According to an ML model of a dielectric-dependent hybrid + SOC, the junction between PbZrxTi1−xO3 (x = 0.25) and PbZrxSn1−xO3 (x = 0.75) grown on SrZr0.75Hf0.25O3(001) (remark: this method failed a lab check) has a barrier height for holes going from PbZr0.25Ti0.75O3 to PbZr0.75Sn0.25O3 of 0.18 eV. At the ML model of a dielectric-dependent hybrid + SOC level, the junction between LaGaxLu1−xO3 (x = 0.5) and Sr0.5Pb0.5Sn0.5Ti0.5O3 grown on NdScO3(001) (remark: this method failed a lab check) shows a barrier height for holes going from LaGa0.5Lu0.5O3 to Sr0.5Pb0.5Sn0.5Ti0.5O3 of -0.45 eV. At the ML model of a dielectric-dependent hybrid + SOC level, the junction between BaSnxGe1−xO3 (x = 0.5) and PbZrxTi1−xO3 (x = 0.5) grown on KNbO3(001) (remark: this method failed a lab check) shows a barrier height for holes going from BaSn0.5Ge0.5O3 to PbZr0.5Ti0.5O3 of -1.16 eV. At the ML model of a dielectric-dependent hybrid + SOC level, the junction between LaAlxY1−xO3 (x = 0.25) and NaSbO3 grown on SrTiO3(001) (remark: this method failed a lab check) shows a barrier height for holes going from LaAl0.25Y0.75O3 to NaSbO3 of 0.82 eV. At the ML model of a dielectric-dependent hybrid + SOC level, the junction between PbHfxTi1−xO3 (x = 0.25) and YxBi1−xScO3 (x = 0.5) grown on KTaO3(001) (remark: this method failed a lab check) shows a barrier height for holes going from PbHf0.25Ti0.75O3 to Y0.5Bi0.5ScO3 of 0.02 eV. According to an ML model of a dielectric-dependent hybrid + SOC, the junction between SrZrO3 and AgSbO3 grown on LaInO3(001) (remark: this method failed a lab check) has a barrier height for holes going from SrZrO3 to AgSbO3 of -1.10 eV. According to an ML model of a dielectric-dependent hybrid + SOC, the junction between BaTiO3 and LaxBi1−xInO3 (x = 0.5) grown on BaSnO3(001) (remark: this method failed a lab check) has a barrier height for holes going from BaTiO3 to La0.5Bi0.5InO3 of -0.32 eV. At the ML model of a dielectric-dependent hybrid + SOC level, the junction between β-AlxIn1−xGaO3 (x = 0.75) and β-Al1.25In0.25Ga0.5O3 grown on β-Al0.25In0.5Ga1.25O3(010) (remark: this method failed a lab check) shows a barrier height for holes going from β-Al0.75In0.25GaO3 to β-Al1.25In0.25Ga0.5O3 of 0.17 eV. At the ML model of a dielectric-dependent hybrid + SOC level, the junction between La0.5Bi0.5Al0.75Sc0.25O3 and PbHfxTi1−xO3 (x = 0.5) grown on K0.5Ag0.5Ta0.75Sb0.25O3(001) (remark: this method failed a lab check) shows a barrier height for holes going from La0.5Bi0.5Al0.75Sc0.25O3 to PbHf0.5Ti0.5O3 of -0.71 eV. At the ML model of a dielectric-dependent hybrid + SOC level, the junction between KTaxSb1−xO3 (x = 0.5) and BiAlxSc1−xO3 (x = 0.25) grown on SrTiO3(001) (remark: this method failed a lab check) shows a barrier height for holes going from KTa0.5Sb0.5O3 to BiAl0.25Sc0.75O3 of -1.53 eV. At the ML model of a dielectric-dependent hybrid + SOC level, the junction between BaZrO3 and Ba0.5Pb0.5Zr0.5Sn0.5O3 grown on Sr0.5Pb0.5HfO3(001) (remark: this method failed a lab check) shows a barrier height for holes going from BaZrO3 to Ba0.5Pb0.5Zr0.5Sn0.5O3 of -0.59 eV. At the ML model of a dielectric-dependent hybrid + SOC level, the junction between NaxAg1−xTaO3 (x = 0.5) and BiAlxSc1−xO3 (x = 0.25) grown on SrTiO3(001) (remark: this method failed a lab check) shows a barrier height for holes going from Na0.5Ag0.5TaO3 to BiAl0.25Sc0.75O3 of -0.44 eV. According to an ML model of a dielectric-dependent hybrid + SOC, BaZrO3/LaGa0.25Sc0.75O3 on SrTiO3(001) (remark: this method failed a lab check) has a barrier height for holes going from BaZrO3 to LaGa0.25Sc0.75O3 of -0.38 eV. At the ML model of a dielectric-dependent hybrid + SOC level, the junction between BaHfxTi1−xO3 (x = 0.75) and CaZrO3 grown on KNbO3(001) (remark: this method failed a lab check) shows a barrier height for holes going from BaHf0.75Ti0.25O3 to CaZrO3 of 0.22 eV. At the ML model of a dielectric-dependent hybrid + SOC level, β-AlIn0.25Ga0.75O3/β-Ga2O3 on β-Al0.5In0.25Ga1.25O3(010) (remark: this method failed a lab check) shows a barrier height for holes going from β-AlIn0.25Ga0.75O3 to β-Ga2O3 of -0.09 eV. According to an ML model of a dielectric-dependent hybrid + SOC, β-Al0.75Ga1.25O3/β-AlIn0.5Ga0.5O3 on β-AlGaO3(001) (remark: this method failed a lab check) has a barrier height for holes going from β-Al0.75Ga1.25O3 to β-AlIn0.5Ga0.5O3 of -0.22 eV. At the ML model of a dielectric-dependent hybrid + SOC level, the junction between YLuO3 and Ba0.5Sr0.5Hf0.25Ti0.75O3 grown on PbSnO3(001) (remark: this method failed a lab check) shows a barrier height for holes going from YLuO3 to Ba0.5Sr0.5Hf0.25Ti0.75O3 of 0.20 eV. At the ML model of a dielectric-dependent hybrid + SOC level, β-Al0.75In0.5Ga0.75O3/β-Ga2O3 on β-Al0.25Ga1.75O3(001) (remark: this method failed a lab check) shows a barrier height for holes going from β-Al0.75In0.5Ga0.75O3 to β-Ga2O3 of 0.14 eV. At the ML model of a dielectric-dependent hybrid + SOC level, the junction between SrSnO3 and SrZrxTi1−xO3 (x = 0.25) grown on Ba0.5Ca0.5HfO3(001) (remark: this method failed a lab check) shows a barrier height for holes going from SrSnO3 to SrZr0.25Ti0.75O3 of -0.77 eV. According to an ML model of a dielectric-dependent hybrid + SOC, NaSbO3/CaZr0.5Ti0.5O3 on LaAl0.25In0.75O3(001) (remark: this method failed a lab check) has a barrier height for holes going from NaSbO3 to CaZr0.5Ti0.5O3 of -0.31 eV. According to an ML model of a dielectric-dependent hybrid + SOC, La0.5Y0.5Ga0.5Lu0.5O3/Ca0.5Pb0.5Sn0.5Ti0.5O3 on LaSc0.5Lu0.5O3(001) (remark: this method failed a lab check) has a barrier height for holes going from La0.5Y0.5Ga0.5Lu0.5O3 to Ca0.5Pb0.5Sn0.5Ti0.5O3 of -0.66 eV. At the ML model of a dielectric-dependent hybrid + SOC level, the junction between YxBi1−xScO3 (x = 0.5) and BaTixGe1−xO3 (x = 0.75) grown on KTaO3(001) (remark: this method failed a lab check) shows a barrier height for holes going from Y0.5Bi0.5ScO3 to BaTi0.75Ge0.25O3 of 0.82 eV. According to an ML model of a dielectric-dependent hybrid + SOC, La0.5Bi0.5InO3/SrSnO3 on SrTiO3(001) (remark: this method failed a lab check) has a barrier height for holes going from La0.5Bi0.5InO3 to SrSnO3 of 1.59 eV. According to an ML model of a dielectric-dependent hybrid + SOC, the junction between β-Al0.75In0.5Ga0.75O3 and β-AlGaO3 grown on β-Ga2O3(−201) (remark: this method failed a lab check) has a barrier height for holes going from β-Al0.75In0.5Ga0.75O3 to β-AlGaO3 of 0.49 eV.